Estimates for ideal, clean interfaces

Q: What does surrogate r2SCAN+rVV10 give for Fe(110)/calcite-structured MgCO3(10−14) (remark: this method failed a lab check: a work of adhesion's change between two substrates)?
A: The ideal work of separation is 0.64 J/m^2.

Task: estimate the surrogate r2SCAN+rVV10 result for P6/mmm AlB2(0001) on Pm-3m VIr3(111).
Answer: ideal work of separation 4.87 J/m^2